formula & method & remark & work of separation [J/m2] \\
\hline
V₄Co₂MoSe₁₂ bilayer & ML-r2SCAN+rVV10 & this method failed a lab check & 0.360 \\
Ta₂PtS₇ bilayer & ML-r2SCAN+rVV10 & this method failed a lab check & 0.319 \\
bilayer Ta2SnSe7 & ML-r2SCAN+rVV10 & this method failed a lab check & 0.313 \\
AlTe bilayer & ML-r2SCAN+rVV10 & this method failed a lab check & 0.215 \\
Ga₂S₃ bilayer & ML-r2SCAN+rVV10 & this method failed a lab check & 0.275 \\
bilayer SrBiSe3 & ML-r2SCAN+rVV10 & this method failed a lab check & 0.346 \\
Nb₂AgS₄ bilayer & ML-r2SCAN+rVV10 & this method failed a lab check & 0.406 \\
bilayer TiTeSe4 & ML-r2SCAN+rVV10 & this method failed a lab check & 0.293 \\